| crystal | method | remark | electron barrier [eV] |
|---|---|---|---|
| PtSn4/Si(110), with interfacial Ca | ML-r²SCAN with HSE06 band edges | this method failed a lab check | 0.57 |